IrIn₆Ge₂ [P6̄2m] by ML-DFT (r2SCAN) -> modulus of rigidity (G) 22.9 GPa
crystalline VWN₂ gate on a-ZrO₂, with 7 O/nm² at the interface by ML-DFT (r2SCAN) (remark: a learned potential made the glass; this method failed a lab check) -> EWF 5.25 eV
HgIn₄As₄Se [R3m], sulfur dopant on an arsenic site by ML-hybrid DFT (HSE06) (remark: further charges may be stable) -> (+/0) defect level above the top of the valence band 0.29 eV
CoSb₃ (110)/GaAs (111)B junction by ML-r²SCAN+rVV10 with HSE06 band edges -> valence band discontinuity ΔE_v (positive if higher in CoSb₃) 0.17 eV